Estimated by a model fitted to DFT

When LuMg(100) grown on platinum monogermanide (001) is calculated with surrogate r2SCAN+rVV10, the separation work is 3.45 J/m2.
We ran surrogate r2SCAN+rVV10 on P63/mmc Ho(0001) on Fm-3m Rb2PtCl6(111) (remark: this method failed a lab check: work of separation) and found that its separation work is 2.08 J/m2.
When chromium monoboride (111) grown on BaNb$_{4}$O$_{6}$(100) is calculated with surrogate r2SCAN+rVV10, the separation work is 3.45 J/m2.
When Ag$_{3}$Sn(001) grown on copper zinc silicon sulfide (110) is calculated with surrogate r2SCAN+rVV10 (remark: this method failed a lab check: work of separation), the separation work is 0.52 J/m2.